1. HfO2(110) (Fm-3m) with a SrF2(110) (Fm-3m) overlayer, fit 2: ML-r2SCAN+rVV10 dipole potential step across the interface -1.4 eV
2. P63/mmc Cd(0001) on Pnma Ca2GeO4(100): ML-r2SCAN+rVV10 dipole potential step across the interface 2.0 eV
3. P-3m1 SnS2(0001) on R-3c AlF3(0001): ML-r2SCAN+rVV10 dipole potential step across the interface -0.1 eV
4. CaCO3(0001) (R-3c) with a RbF(100) (Fm-3m) overlayer: ML-r2SCAN+rVV10 dipole potential step across the interface -1.4 eV
5. Fd-3m CoCr2O4(100) on Cmm2 V2MoO8(010): ML-r2SCAN+rVV10 dipole potential step across the interface -1.0 eV
6. HfO2(10-1) (P21/c) with a Sn2S3(001) (Pnma) overlayer: ML-r2SCAN+rVV10 dipole potential step across the interface 0.4 eV
7. 6H SiC(10-10) with a BaF2(110) (Fm-3m) overlayer: ML-r2SCAN+rVV10 dipole potential step across the interface -2.8 eV
8. BaTiO3(100) (P4mm) with a LaCuOSe(102) (P4/nmm) overlayer: ML-r2SCAN+rVV10 dipole potential step across the interface -0.7 eV
9. K3Sb(0001) (P63/mmc) with a Cd(0001) (P63/mmc) overlayer: ML-r2SCAN+rVV10 dipole potential step across the interface 2.1 eV
10. NaCl(100) (Fm-3m) with a V3B4(001) (Immm) overlayer: ML-r2SCAN+rVV10 dipole potential step across the interface 2.2 eV
11. MgF2(100) (P42/mnm) with a ScAlN2(110) (Pmc21) [wurtzite (10-10)] overlayer: ML-r2SCAN+rVV10 dipole potential step across the interface -1.3 eV
12. Pm-3m MgPd(100) on I-42d CuInSe2(101): ML-r2SCAN+rVV10 dipole potential step across the interface -0.5 eV
13. MgSiAs2(110) (I-42d) with an Ag5SbS4(010) (Cmc21) overlayer: ML-r2SCAN+rVV10 dipole potential step across the interface 0.5 eV
14. ZrO2(100) (Pca21) with a MgSe(100) (Fm-3m) overlayer: ML-r2SCAN+rVV10 dipole potential step across the interface -0.5 eV
15. Sc2S3(001) (Fddd) with a PbO(100) (Pbcm) overlayer: ML-r2SCAN+rVV10 dipole potential step across the interface -0.8 eV
16. Pb2ZrTiO6(100) (I4mm) [perovskite (110)] with an Au(100) (Fm-3m) overlayer, fit 4: ML-r2SCAN+rVV10 dipole potential step across the interface 0.7 eV